Within ML-r²SCAN+rVV10, amorphous Ge54Ta8Se38 (remark: a learned potential made the glass) is found to have an energy of formation of -0.13 eV/atom.
Within ML-r²SCAN, an AgAlY2(110) slab (Fm-3m) is found to have a work function Φ of 3.56 eV.
Within ML-r²SCAN with HSE06 band edges, a film of Nb3Pb on InP (110) (remark: this method failed a lab check) is found to have an electron Schottky barrier of 0.36 eV.
Within ML-r²SCAN+rVV10 with HSE06 band edges, single-layer BiOBr contacted by Au (100) (remark: this method failed a lab check) is found to have an electron Schottky barrier of -0.20 eV.
The (001) surface of WFe5Si2 (P-4m2) was studied in ML-r²SCAN, where its O adsorption energy (r2SCAN) equals -1.07 eV.
Cr2O3 (Pccn) was studied in ML-r²SCAN, where its optical dielectric constant equals 6.02.
Within ML-r²SCAN, GeO2-Al2O3-SrO glass (33.7 mol% SrO and 20.5 mol% Al2O3, balance GeO2) (remark: a learned potential made the glass) is found to have an estimated bandgap with tail states of 3.82 eV.
Within ML-HSE06 with spin–orbit coupling, Mg0.125Zn0.875O/Al0.375Ga0.625N on GaN(0001) (remark: this method failed a lab check) is found to have a conduction-band edge of Al0.375Ga0.625N above that of Mg0.125Zn0.875O of 0.63 eV.
Hf0.61Ge0.29Y0.1O0.91N0.69 glass was studied in ML-r²SCAN+rVV10 (remark: a learned potential made the glass), where its tensile modulus equals 139 GPa.
Te70K16S9P5 glass was studied in ML-r²SCAN+rVV10 (remark: a learned potential made the glass), where its energy of formation equals -0.11 eV/atom.
Within ML-r²SCAN, Na3Mg2Be6As4H7 (P21/m) is found to have a hole effective mass of 0.82 m_e.
BGeO5Sc (P212121) was studied in ML-r²SCAN (remark: without LO-TO splitting), where its ω_max(Γ) equals 1129 cm^-1.
a Nb3Sn(100) slab (Pm-3n) was studied in ML-r²SCAN, where its surface formation energy equals 2.08 J m⁻².
Within ML-r²SCAN, a film of NbO on diamond (111) is found to have an interfacial energy per unit area (γ_int) of 1.94 J m⁻².
the interface of CdSe with Zn0.0625Cd0.9375Te, pseudomorphic on CdTe(001) was studied in ML-HSE06 with spin–orbit coupling (remark: this method failed a lab check), where its valence-band edge of CdSe above that of Zn0.0625Cd0.9375Te equals -0.43 eV.
Within ML-r²SCAN, Co2Ge2La (I4/mmm) (remark: without LO-TO splitting) is found to have an ω_max(Γ) of 260 cm^-1.
Within ML-r²SCAN, Re5Sc2Zr (R-3m) is found to have a plasma energy ħω_p of 3.93 eV.
B at the Ge position in CaGeO3 (Pnma) was studied in ML-r²SCAN with HSE06 band edges (remark: further charges may be stable), where its transition level ε(0/1-) measured from the VBM equals 1.18 eV.
Interstitial H in HfNiSn (F-43m) was studied in ML-HSE (remark: further charges may be stable), where its transition level ε(1+/0) measured from the VBM equals 0.42 eV.
Within ML-r²SCAN with HSE06 band edges, a film of SrVO3 on Ge (111) (remark: this method failed a lab check) is found to have an electron Schottky barrier of 0.41 eV.
Within ML-r²SCAN, Ag6Au2ScY6 (P4/mmm) is found to have a plasma energy ħω_p of 4.23 eV.
Within ML-r²SCAN+rVV10, a film of LuS (100) [Fm-3m] on CaAgP (10-10) [P-62m] (remark: this method failed a lab check) is found to have a work of separation of 1.59 J m⁻².
Within ML-r²SCAN+rVV10, Co4Ni15RhSr2 (P-6m2) is found to have a compression modulus of 156 GPa.
the interface of ZnSe0.0625Te0.9375 with AlSb, pseudomorphic on ZnTe(001) was studied in ML-HSE06 with spin–orbit coupling (remark: this method failed a lab check), where its valence-band edge of ZnSe0.0625Te0.9375 above that of AlSb equals -0.43 eV.
Within ML-r²SCAN, Sc3Co2RhSn3 (P-62m) is found to have a compression modulus of 110 GPa.
Within ML-r²SCAN, NaO4SiTm (Pnma) is found to have an electron band mass of 0.48 m_e.
Migration of the Ir vacancy in IrSiSr2 (R3m) (path: the easiest) was studied in ML-r²SCAN on a learned potential's paths, where its migration energy ΔE_m equals 1.74 eV.
Within ML-r²SCAN, the (100) surface of K3NaGa4O8 (P21) is found to have a surface formation energy of 0.88 J m⁻².
As2O9Te2 (Fdd2) was studied in ML-HSE (remark: without LO-TO splitting), where its ω_max(Γ) equals 930 cm^-1.
a film of CdP2 (100) [Pna21] on AlGa3N4 (010) [Cm] [wurtzite (11-20)] was studied in ML-r²SCAN+rVV10 (remark: this method failed a lab check), where its work of separation equals 1.08 J m⁻².
Within ML-r²SCAN+rVV10, the (001) surface of Ag2CuTaTe4 (P-42m) (from the bulk band edges) is found to have an ionization energy of 4.34 eV.
MgMn6Rh3Ti2 (C2) was studied in ML-r²SCAN, where its modulus of rigidity equals 61 GPa.